1. La5Mn3Sn3MoO23 (P42nm): ML-r²SCAN+U density of states effective mass for electrons 3.9 m_e
2. Li6CdO4 (P42/nmc): ML-r2SCAN meta-GGA density of states effective mass for electrons 0.56 m_e
3. Ge$_{6}$H$_{10}$N$_{4}$O$_{6}$ (C2/c): ML-r²SCAN+rVV10 density of states effective mass for electrons 1.26 m_e
4. Rb2In2Br3F6 (P1): ML-r2SCAN meta-GGA density of states effective mass for electrons 4.6 m_e
5. C$_{5}$H$_{3}$CuBrNO$_{3}$S (C2/c): ML-r²SCAN+rVV10 density of states effective mass for electrons 7.4 m_e
6. ZrSiTe3Se (Cmc21): ML-r²SCAN+rVV10 density of states effective mass for electrons 0.96 m_e
7. Ce$_{4}$Si$_{2}$H$_{3}$N$_{9}$ (Cc): ML-r2SCAN meta-GGA density of states effective mass for electrons 20.7 m_e
8. Ca$_{4}$Po$_{2}$Mo$_{3}$C$_{2}$SeO$_{18}$ (P$\bar{1}$): ML-r²SCAN+U density of states effective mass for electrons 6.0 m_e
9. Na$_{3}$Mg$_{2}$MoO$_{6}$ (C2/m): ML-r²SCAN+U density of states effective mass for electrons 7.1 m_e
10. Sr$_{2}$ThMnO$_{6}$ (I4/m): ML-r²SCAN+U density of states effective mass for electrons 2.55 m_e
11. Sr$_{2}$CoCu$_{3}$O$_{8}$ (Cc): ML-r2SCAN meta-GGA density of states effective mass for electrons 5.9 m_e
12. Rb$_{2}$BaTa$_{2}$O$_{7}$ (I4/mmm): ML-r2SCAN meta-GGA density of states effective mass for electrons 1.21 m_e
13. AgAsTeO6 (I-4): ML-r2SCAN meta-GGA density of states effective mass for electrons 0.33 m_e
14. antimony tritelluride (Fdd2): ML-r²SCAN+rVV10 density of states effective mass for electrons 0.54 m_e
15. CoRu$_{11}$O$_{48}$ (P1): ML-r²SCAN+rVV10 density of states effective mass for electrons 9.4 m_e
16. Ni$_{2}$MnGeO$_{6}$ (P1): ML-r²SCAN+U density of states effective mass for electrons 3.3 m_e
17. CsCa2Co2F11 (Pca21): ML-r²SCAN+U density of states effective mass for electrons 26.7 m_e
18. K$_{3}$BiPu$_{2}$S$_{6}$ (C2/m): ML-r2SCAN meta-GGA density of states effective mass for electrons 14.2 m_e
19. rhombohedral F₁₂Lu₆Ru (R-3): ML-r2SCAN meta-GGA density of states effective mass for electrons 11.6 m_e
20. Ag2Te2O5 (P21/c): ML-r²SCAN+rVV10 density of states effective mass for electrons 1.74 m_e
21. LaTlS2 (Amm2): ML-r²SCAN+rVV10 density of states effective mass for electrons 0.87 m_e
22. C$_{11}$H$_{20}$PPd (P$\bar{1}$): ML-r²SCAN+rVV10 density of states effective mass for electrons 5.8 m_e
23. K2RbPa3P6O24 (P3m1): ML-r2SCAN meta-GGA density of states effective mass for electrons 38 m_e
24. Sr$_{2}$PF (Cmce): ML-r²SCAN+rVV10 density of states effective mass for electrons 0.52 m_e
25. C$_{6}$H$_{13}$Cl$_{2}$NO (P$\bar{1}$): ML-r²SCAN+rVV10 density of states effective mass for electrons 5.2 m_e
26. Se$_{8}$Na$_{12}$Br$_{2}$O$_{4}$ (P2$_{1}$/c): ML-r²SCAN+rVV10 density of states effective mass for electrons 2.49 m_e
27. B$_{2}$H$_{11}$C$_{6}$N$_{14}$ (P$\bar{1}$): ML-r²SCAN+rVV10 density of states effective mass for electrons 9.2 m_e
28. BiAuS$_{2}$ (Cm): ML-r²SCAN+rVV10 density of states effective mass for electrons 0.53 m_e
29. Cs$_{6}$ICl$_{5}$ (C2/m): ML-r²SCAN+rVV10 density of states effective mass for electrons 0.42 m_e
30. Cs2YCuCl6 (Fm-3m): ML-r²SCAN+rVV10 density of states effective mass for electrons 2.9 m_e
31. GdHAs4O12 (P21/c): ML-r2SCAN meta-GGA density of states effective mass for electrons 0.47 m_e
32. Sr$_{9}$AlGe$_{2}$BiTe$_{8}$ (Cmc2$_{1}$): ML-r²SCAN+rVV10 density of states effective mass for electrons 0.71 m_e